Estimated by a model fitted to DFT

formula, space group, system, theory, result
3C-SiC, F-43m, one Be atom in place of a host Si atom and S substituting for C on neighbouring sites, ML-predicted HSE06, binding energy associated with Be_Si(-2) + S_C(+2) → Be_Si–S_C(0) 3.14 eV
HfO2, Pca21, Sn on Hf's site next to interstitial O, estimated HSE06, binding energy evaluated at the host's own trapped hole's level 0.16 eV
"crystalline InGaZnO4, with Ga and Zn ordered in rows", -, nearest-neighbor pair of K in place of one Zn atom and an Ag atom occupying an In site, ML-estimated HSE06, binding energy (positive if they attract) (Ag_In(+1) + K_Zn(+1) → Ag_In–K_Zn(+2)) 0.38 eV
α-quartz SiO2, -, sulfur in place of one oxygen atom beside beryllium in place of one silicon atom, ML-predicted HSE06, fixed-charge binding energy (q = -2) 0.7 eV
diamond-cubic Ge, -, palladium at a germanium site beside phosphorus on the germanium site, estimated HSE06, binding energy (positive if they attract) (P_Ge(+1) + Pd_Ge(-2) → P_Ge–Pd_Ge(-1)) 0.85 eV
sinoite (Si2N2O), -, Fe on Si's site next to La on Si's site, estimated HSE06, complex binding energy for total charge +1 0.86 eV
cubic diamond (C), -, nearest-neighbour configuration of a single Co atom replacing C and Al occupying one C site, estimated HSE06, binding energy (positive if they attract) (between neutral defects) 2.41 eV
beta-Ga2O3, -, nearest-neighbor pair of a N interstitial and substitutional In on the Ga sublattice, ML-HSE06, energy gain upon In_Ga(0) + N_i(+1) → In_Ga–N_i(+1) -0.11 eV
bixbyite Y2O3, -, Mg_Y substitution paired with Sn on the Y site, ML-estimated HSE06, binding energy when E_F lies at the conduction band's bottom -0.4 eV
"SiGe, ordered as zinc blende (the real alloy is random)", -, antimony replacing a silicon atom paired with a Li_i interstitial, ML-estimated HSE06, association energy for Sb_Si(+1) + Li_i(+1) + 2 e⁻ → Sb_Si–Li_i(0) 0.11 eV
wurtzite GaN, -, interstitial C next to interstitial Li, estimated HSE06, "binding energy, neutral complex from neutral partners 1.49 eV"
zinc-blende ZnSe, F-43m, first-neighbour pair formed by the N interstitial and Ca occupying one Zn site, ML-estimated HSE06, binding energy (Fermi level at mid-gap) 0.29 eV
wurtzite ZnO, P63mc, La atom occupying a Zn site paired with a vacant Zn site, ML-predicted HSE06, binding energy (positive if they attract) (Fermi level at the conduction band's bottom) 1.47 eV
wurtzite BeO, -, complex of the Mg_Be substitutional defect and substitutional Mg on the Be site at nearest-neighbour separation, ML-predicted HSE06, fixed-charge binding energy for Mg_Be(-2) + Mg_Be(0) → Mg_Be–Mg_Be(-2) 0.7 eV
β-Si3N4, P63/m, C on N's site next to Ga on Si's site, ML-predicted HSE06, binding energy (positive if they attract) (C_N(+1) + Ga_Si(-1) → C_N–Ga_Si(0)) 0.89 eV
α-SnO, P4/nmm, In on Sn's site next to Mg on Sn's site, estimated HSE06, binding energy for all-neutral constituents 0.08 eV
hexagonal La2O3, -, "substitutional nitrogen on the oxygen sublattice paired with an extra, interstitial iron atom", ML-HSE06, binding energy associated with N_O(+4) + Fe_i(+2) → N_O–Fe_i(+6) -0.57 eV
zinc-blende CdTe, -, Hf_Cd substitutional defect directly beside one Be atom in an interstitial position, surrogate HSE06, binding energy (Fermi level at the conduction band's bottom) 0.42 eV
silicon, -, As_Si-Fe_i pair, surrogate HSE06, binding energy for As_Si(+1) + Fe_i(+1) → As_Si–Fe_i(+2) -0.45 eV
bulk hexagonal BN, -, nearest-neighbour pair of an empty N lattice site and Sc substituting for B, ML-predicted HSE06, binding energy (positive if they attract) (between neutral defects) 3.5 eV
α-Al2O3, -, Fe_Al-Na_Al complex, estimated HSE06, pair binding energy for a Fermi level at the conduction band's bottom -1.32 eV
bixbyite In2O3, -, single Ca atom replacing In in the first coordination shell of one Zn atom in place of a host In atom, ML-estimated HSE06, complex binding energy with E_F at the host's own trapped hole's level 0.86 eV
"In0.5Ga0.5As, with In and Ga in alternate (001) planes (the real alloy is mostly random)", -, substitutional Li on the In site directly beside Zn at a site normally held by Ga, ML-HSE06, binding energy for Li_In(0) + Zn_Ga(-1) + h⁺ → Li_In–Zn_Ga(0) 0.23 eV
2H-WS2, P63/mmc, Si_W-Zr_W complex, estimated HSE06, charge-conserving binding energy for Si_W(-1) + Zr_W(-2) → Si_W–Zr_W(-3) -0.67 eV
zinc-blende ZnS, -, Se_S-Na_i pair, ML-HSE06, pair binding energy for a Fermi level at the conduction band's bottom 0.07 eV
zinc-blende GaP, -, Ni_Ga-V_Ga complex, estimated HSE06, pair binding energy (Ni_Ga(-1) + v_Ga(-1) → Ni_Ga–v_Ga(-2)) 0.08 eV
2H-MoS2, P63/mmc, S monovacancy directly beside one La atom in place of a host Mo atom, estimated HSE06, binding energy of the 0 complex 1.19 eV
monoclinic ZrO2, -, Mg substituting for Zr paired with N at an interstitial site at nearest-neighbour distance, estimated HSE06, reaction energy gain for Mg_Zr(-2) + N_i(+1) → Mg_Zr–N_i(-1) 1.26 eV
fluorite CaF2, -, oxygen atom occupying a fluorine lattice site neighboring vanadium at an interstitial site, surrogate HSE06, association energy (isolated defects minus complex) for O_F× + vanadium_i•• → (O_F–vanadium_i)•• 0.49 eV
wurtzite AlN, -, C at a site normally held by N in the first coordination shell of Mn at a site normally held by Al, ML-estimated HSE06, binding energy when E_F lies at the valence band's top -0.28 eV
"hafnon, HfSiO4", -, Cl on the O sublattice as a nearest neighbour of a single Ni atom replacing Hf, ML-predicted HSE06, binding energy of the 0 complex 1.56 eV
rock-salt MgO, -, As on Mg's site next to interstitial Ni, ML-predicted HSE06, "energy lowering upon pairing, As_Mg(-1) + Ni_i(0) → As_Mg–Ni_i(-1) 1.51 eV"